Si3Ge(110) [diamond structure (100)] on InGaSb2(100) [zincblende (110)], coincidence cell 2 by ML-r2SCAN+rVV10 (remark: this method failed a lab check) → interfacial work of separation 1.4 J/m^2
SnO(001)/Bi2Te2S(0001) junction by ML-r2SCAN+rVV10 with HSE06 band edges → valence band discontinuity ΔE_v (positive if higher in SnO) 0.8 eV
Cr5B2P in #140, neutral missing P atom, P-rich conditions by ML-r2SCAN meta-GGA → defect formation energy 3.8 eV
Al host with La solute at T = 650 K by ML-r2SCAN meta-GGA → free energy of grain boundary segregation -1.8 eV